Output of a DFT surrogate for known or invented materials (not calculations)

Formula	Symmetry	Case	Method	Remark	(+1/0) level relative to the valence band maximum [eV]
Ga3AlO6	P-1	Si on Ga's site	ML-HSE	further charges may be stable	4.70
lutetium cobalt oxide	Pnma	Cl_O center	ML-HSE	further charges may be stable	2.40